Ta17Se4S3 (Pm), neutral Ta vacancy, Ta-rich / ML-r2SCAN meta-GGA / formation energy: 1.30 eV
potassium rhodizonate (KC<sub>3</sub>O<sub>3</sub>), V<sub>O</sub><sup>0</sup> center, oxygen-rich environment / ML-r2SCAN meta-GGA / formation energy: 2.95 eV
MoZr<sub>5</sub>S<sub>6</sub> (C2/m), V<sub>S</sub><sup>0</sup> center, sulfur-rich environment / ML-r2SCAN meta-GGA / formation energy: 3.57 eV
MoBa<sub>3</sub>O<sub>6</sub> (R-3), V<sub>O</sub><sup>0</sup> center, oxygen-rich environment / ML-r2SCAN meta-GGA / formation energy: 4.75 eV
TiZr<sub>3</sub>N<sub>2</sub> (Ibam), V<sub>N</sub><sup>0</sup> center, nitrogen-rich environment / ML-r2SCAN+rVV10 / formation energy: 4.46 eV
TiMgN<sub>2</sub> (P6<sub>3</sub>mc), V<sub>N</sub><sup>0</sup> center, nitrogen-rich environment / ML-r2SCAN meta-GGA / formation energy: 2.63 eV
BiVO<sub>4</sub> (I-4), v<sub>O</sub><sup>0</sup> center, oxygen-rich environment / ML-r2SCAN meta-GGA / formation energy: 3.99 eV
AlZr<sub>3</sub> (P4<sub>2</sub>/n), V<sub>Zr</sub><sup>0</sup> center, zirconium-rich environment / ML-r2SCAN meta-GGA / formation energy: 2.67 eV